1. junction between In0.5Al0.1875Ga0.3125As and Al0.5Ga0.5As0.25Sb0.75 on InAs0.9375Sb0.0625(110): ML-HSE06 + spin-orbit coupling (remark: this method failed a lab check) barrier height for electrons going from In0.5Al0.1875Ga0.3125As to Al0.5Ga0.5As0.25Sb0.75 1.00 eV
2. junction between ZnxCd1−xSe (x = 0.5) and InxAl1−xP (x = 0.0625) on InP(001): ML-HSE06 + spin-orbit coupling (remark: this method failed a lab check) barrier height for electrons going from Zn0.5Cd0.5Se to In0.0625Al0.9375P 0.19 eV
3. junction between AlxGa1−xSb (x = 0.125) and Hg0.25Mg0.75S0.3125Se0.6875 on In0.375Al0.625As(001): ML-HSE06 + spin-orbit coupling (remark: this method failed a lab check) barrier height for electrons going from Al0.125Ga0.875Sb to Hg0.25Mg0.75S0.3125Se0.6875 -0.56 eV
4. In0.125Al0.875N/In0.125Al0.5625Ga0.3125N on GaN(0001): ML-HSE06 + spin-orbit coupling (remark: this method failed a lab check) barrier height for electrons going from In0.125Al0.875N to In0.125Al0.5625Ga0.3125N -0.40 eV
5. junction between InxAl1−xP (x = 0.0625) and InxAl1−xAs (x = 0.8125) on GaAs0.875P0.125(110): ML-HSE06 + spin-orbit coupling (remark: this method failed a lab check) barrier height for electrons going from In0.0625Al0.9375P to In0.8125Al0.1875As -0.27 eV
6. Si/Si on Si(001): ML-HSE06 + spin-orbit coupling (remark: this method failed a lab check) barrier height for electrons going from the first layer to the second layer 0.00 eV
7. In0.3125Ga0.6875As/Zn0.125Cd0.875S on GaAs(001): ML-HSE06 + spin-orbit coupling (remark: this method failed a lab check) barrier height for electrons going from In0.3125Ga0.6875As to Zn0.125Cd0.875S -0.20 eV
8. Al0.6875Ga0.3125As/Si0.71875Ge0.28125 on Si0.5Ge0.5(001): ML-HSE06 + spin-orbit coupling (remark: this method failed a lab check) barrier height for electrons going from Al0.6875Ga0.3125As to Si0.71875Ge0.28125 -0.39 eV
9. junction between In0.3125Ga0.6875As0.3125Sb0.6875 and GaAs1−xSbx (x = 0.5) on InP(001): ML-HSE06 + spin-orbit coupling (remark: this method failed a lab check) barrier height for electrons going from In0.3125Ga0.6875As0.3125Sb0.6875 to GaAs0.5Sb0.5 0.03 eV
10. In0.25Ga0.75As0.6875Sb0.3125/Hg0.1875Cd0.8125S on InP(110): ML-HSE06 + spin-orbit coupling (remark: this method failed a lab check) barrier height for electrons going from In0.25Ga0.75As0.6875Sb0.3125 to Hg0.1875Cd0.8125S -0.34 eV
11. Ge/AlAs0.375P0.625 on AlAs(001): ML-HSE06 + spin-orbit coupling (remark: this method failed a lab check) barrier height for electrons going from Ge to AlAs0.375P0.625 -0.26 eV
12. junction between Ge and InxAl1−xAs (x = 0.3125) on Ge(110): ML-HSE06 + spin-orbit coupling (remark: this method failed a lab check) barrier height for electrons going from Ge to In0.3125Al0.6875As 0.06 eV
13. junction between MgS1−xTex (x = 0.25) and GaAs1−xSbx (x = 0.75) on In0.25Al0.75Sb(001): ML-HSE06 + spin-orbit coupling (remark: this method failed a lab check) barrier height for electrons going from MgS0.75Te0.25 to GaAs0.25Sb0.75 -0.76 eV
14. In0.1875Ga0.8125N/AlN on ZnO(0001): ML-HSE06 + spin-orbit coupling (remark: this method failed a lab check) barrier height for electrons going from In0.1875Ga0.8125N to AlN 1.72 eV
15. junction between Al0.25Ga0.75As0.0625P0.9375 and Hg0.1875Zn0.5Mg0.3125S on InP(001): ML-HSE06 + spin-orbit coupling (remark: this method failed a lab check) barrier height for electrons going from Al0.25Ga0.75As0.0625P0.9375 to Hg0.1875Zn0.5Mg0.3125S -0.06 eV
16. junction between In0.3125Al0.4375Ga0.25N and AlxGa1−xN (x = 0.5625) on ZnO(0001): ML-HSE06 + spin-orbit coupling (remark: this method failed a lab check) barrier height for electrons going from In0.3125Al0.4375Ga0.25N to Al0.5625Ga0.4375N 0.98 eV
17. junction between In0.125Al0.1875Ga0.6875As and GaAs1−xPx (x = 0.25) on GaAs(110): ML-HSE06 + spin-orbit coupling (remark: this method failed a lab check) barrier height for electrons going from In0.125Al0.1875Ga0.6875As to GaAs0.75P0.25 0.01 eV
18. junction between ZnxCd1−xSe (x = 0.375) and In0.375Al0.625As0.4375P0.5625 on AlAs0.8125P0.1875(001): ML-HSE06 + spin-orbit coupling (remark: this method failed a lab check) barrier height for electrons going from Zn0.375Cd0.625Se to In0.375Al0.625As0.4375P0.5625 0.66 eV
19. junction between In0.25Al0.375Ga0.375As and InxGa1−xSb (x = 0.1875) on GaSb(001): ML-HSE06 + spin-orbit coupling (remark: this method failed a lab check) barrier height for electrons going from In0.25Al0.375Ga0.375As to In0.1875Ga0.8125Sb 0.37 eV
20. junction between InAs and In0.25Ga0.75As0.1875Sb0.8125 on AlSb(001): ML-HSE06 + spin-orbit coupling (remark: this method failed a lab check) barrier height for electrons going from InAs to In0.25Ga0.75As0.1875Sb0.8125 0.55 eV
21. junction between In0.5625Al0.3125Ga0.125Sb and AlxGa1−xSb (x = 0.9375) on Al0.5625Ga0.4375Sb(001): ML-HSE06 + spin-orbit coupling (remark: this method failed a lab check) barrier height for electrons going from In0.5625Al0.3125Ga0.125Sb to Al0.9375Ga0.0625Sb 0.31 eV
22. In0.5Ga0.5As/GaAs0.5625Sb0.4375 on Al0.6875Ga0.3125P(001): ML-HSE06 + spin-orbit coupling (remark: this method failed a lab check) barrier height for electrons going from In0.5Ga0.5As to GaAs0.5625Sb0.4375 0.32 eV
23. junction between CdxMg1−xTe (x = 0.375) and CdxMg1−xTe (x = 0.9375) on Hg0.625Zn0.375Te(001): ML-HSE06 + spin-orbit coupling (remark: this method failed a lab check) barrier height for electrons going from Cd0.375Mg0.625Te to Cd0.9375Mg0.0625Te -0.53 eV
24. junction between CdS1−xTex (x = 0.75) and Cd0.625Mg0.375Se0.0625Te0.9375 on CdTe(001): ML-HSE06 + spin-orbit coupling (remark: this method failed a lab check) barrier height for electrons going from CdS0.25Te0.75 to Cd0.625Mg0.375Se0.0625Te0.9375 0.55 eV
25. junction between ZnSe1−xTex (x = 0.1875) and In0.125Al0.375Ga0.5As on Si0.25Ge0.75(001): ML-HSE06 + spin-orbit coupling (remark: this method failed a lab check) barrier height for electrons going from ZnSe0.8125Te0.1875 to In0.125Al0.375Ga0.5As 0.13 eV
26. junction between Ge and Si1−xGex (x = 0.875) on GaAs(001): ML-HSE06 + spin-orbit coupling (remark: this method failed a lab check) barrier height for electrons going from Ge to Si0.125Ge0.875 0.02 eV
27. junction between GaSb and In0.8125Al0.1875As0.6875Sb0.3125 on In0.375Al0.625As(001): ML-HSE06 + spin-orbit coupling (remark: this method failed a lab check) barrier height for electrons going from GaSb to In0.8125Al0.1875As0.6875Sb0.3125 -0.62 eV
28. junction between InP and InxGa1−xP (x = 0.5625) on In0.5Al0.5As0.0625P0.9375(001): ML-HSE06 + spin-orbit coupling (remark: this method failed a lab check) barrier height for electrons going from InP to In0.5625Ga0.4375P 0.25 eV
29. Si0.875Ge0.125/Si0.5Ge0.5 on Si0.5625Ge0.4375(001): ML-HSE06 + spin-orbit coupling (remark: this method failed a lab check) barrier height for electrons going from Si0.875Ge0.125 to Si0.5Ge0.5 0.34 eV
30. junction between Si1−xGex (x = 0.125) and ZnxMg1−xS (x = 0.5625) on Si0.21875Ge0.78125(110): ML-HSE06 + spin-orbit coupling (remark: this method failed a lab check) barrier height for electrons going from Si0.875Ge0.125 to Zn0.5625Mg0.4375S 0.41 eV
31. junction between InxGa1−xAs (x = 0.5) and In0.25Al0.75As0.6875Sb0.3125 on In0.625Al0.375As(001): ML-HSE06 + spin-orbit coupling (remark: this method failed a lab check) barrier height for electrons going from In0.5Ga0.5As to In0.25Al0.75As0.6875Sb0.3125 0.94 eV
32. junction between ZnxMg1−xS (x = 0.25) and HgS on Si0.1875Ge0.8125(001): ML-HSE06 + spin-orbit coupling (remark: this method failed a lab check) barrier height for electrons going from Zn0.25Mg0.75S to HgS -1.58 eV